Surrogate-model predictions for possibly hypothetical materials (not calculations)

ML-r2SCANh gives Ba8O7(O2) (R-3m, no. 166) a static dielectric constant of 44.0. ML-DFT (r2SCAN) predicts that Sr2Pd3ZnGa4 (P-4m2, no. 115) has an intraband plasma frequency of 4.96 eV. ML-r2SCAN+rVV10 predicts that Sr4ZrAs4 (P4_2/nmc, no. 137) has a compression modulus of 45.4 GPa. ML-HSE06 + SOC predicts that the Ga0.4375In0.5625As–In0.3125Al0.3125Ga0.375As heterointerface, (001) orientation, at the in-plane lattice constant of GaAs (remark: this method failed a lab check) has an E_v(In0.5625Ga0.4375As) - E_v(In0.3125Al0.3125Ga0.375As) of 0.24 eV. ML-DFT (r2SCAN) predicts that CaLa8Ni3O16 (C2/c) (at 300 K) has a lattice contribution to thermal conductivity in the isotopically pure limit of 2.27 W/mK. ML-r2SCAN+rVV10 predicts that amorphous Zr66Si22Mg12 oxynitride with 13% N (remark: a learned potential made the glass) has a density of 4.67 g/cc. ML-DFT (r2SCAN) gives Ta7WAg16(011) (F222, no. 22) a vacuum work function of 4.32 eV. ML-r2SCAN+rVV10 gives amorphous Sr51Hf49 oxide (remark: a learned potential made the glass) a density of 6.69 g/cc.